| crystal | symmetry | functional | remark | top zone-centre optical mode [1/cm] |
|---|---|---|---|---|
| lanthanum hypophosphite | #2 | ML-r²SCAN | without LO-TO splitting | 2573 |
| Ba2YbSbO6 | #225 | ML-r2SCAN+U | without LO-TO splitting | 750 |
| MgNb2O6 | Pbcn | ML-r2SCAN+U | without LO-TO splitting | 881 |
| Sc3IrO7 | #20 | ML-r2SCANh | without LO-TO splitting | 834 |
| RaGeNb2O8 | #147 | ML-r²SCAN | without LO-TO splitting | 919 |
| ScCu2 | #74 | ML-r²SCAN | without LO-TO splitting | 257 |
| Sr2Al3InF16 | #148 | ML-r²SCAN | without LO-TO splitting | 686 |
| Cs3RbK4Cl8 | #166 | ML-r2SCAN+rVV10 | without LO-TO splitting | 185 |
| NaBr2 | #139 | ML-r2SCAN+rVV10 | without LO-TO splitting | 206 |
| MgBe2CdSe4 | #71 | ML-r2SCAN+rVV10 | without LO-TO splitting | 527 |
| BaSiN2 | #146 | ML-r²SCAN | without LO-TO splitting | 979 |
| Bi2Yb4O9 | #1 | ML-r2SCANh | without LO-TO splitting | 637 |
| Sr2CuZnO2Se2 | #156 | ML-r²SCAN | without LO-TO splitting | 582 |
| Nb2P4O15 | #4 | ML-r²SCAN | without LO-TO splitting | 1311 |
| BaSbF7 | #2 | ML-r²SCAN | without LO-TO splitting | 655 |
| sodium tungstate | #148 | ML-r²SCAN | without LO-TO splitting | 949 |
| K2Ti3O6(O2) | P21/m | ML-HSE06 | without LO-TO splitting | 1032 |
| NaFe(HPO4)F2 | #146 | ML-r2SCAN+U | without LO-TO splitting | 3127 |
| Fe7In(PO4)8 | #1 | ML-r2SCAN+U | without LO-TO splitting | 1231 |
| Sc2MgSiC | #123 | ML-r²SCAN | without LO-TO splitting | 539 |
| Sc2Nb2Te6Pt2O25 | #9 | ML-r²SCAN | without LO-TO splitting | 884 |
| CaPd2Si2 | I4/mmm | ML-r²SCAN | without LO-TO splitting | 373 |
| BaTiN2 | #64 | ML-r²SCAN | without LO-TO splitting | 848 |
| K3TlFe4O8 | #119 | ML-r2SCAN+U | without LO-TO splitting | 767 |